Surrogate-model predictions

Calculations on bcc Mo(110) grown on cubic V3Sb(100) with estimated r2SCAN+rVV10 yield a work of separation (WoS) of 4.3 J m-2. Calculations on Cu(111) deposited on B-terminated ScB2(0001) with estimated r2SCAN+rVV10 (remark: this method has passed no lab check, and failed one on pairs that react) yield an interfacial cleavage energy of 4.21 J m-2.